Estimates, from a fitted model

For each compound: ML-estimated hardness [GPa]; ML-estimated Debye temperature [K]
Rh0.8Pt0.2 is 1.0, 420
Co4La3Si4 is 7.7, 350
ErCo4Te is 5.5, 280
Ag6S3Sb4Se6 is 0.9, 150
Er2La3Ru is 1.6, 160
EuFe2B28 is 26, 970
L21 ScCo2Ge is 9, 440
YbGd13 is 0.65, 170
Ti0.05V0.95C is 31, 920
MoPd2 is 3.3, 370
PdWC2 is 14, 410
Pm-3m Rh3Se is 3.2, 320
Co1.2Cr0.8FeGe is 6.7, 380
Fe4SiO4 is 7.8, 470
Cu3NbS3.91Se0.09 is 3.3, 290
Pm-3m Rh3SiY is 5.8, 360
Hf5Al8C11 is 15, 610
K3CoF6 is 2.0, 310
Ge31S17 is 1.8, 270
AlB2Pd2 is 11, 390
Er2SiIrPd5 is 5.4, 240
TaSe0.2Te1.8 is 2.1, 170
PtAu0.85Sb0.12Bi0.028Si0.007 is 2.4, 180
Co2.11Fe0.89Si is 6.9, 490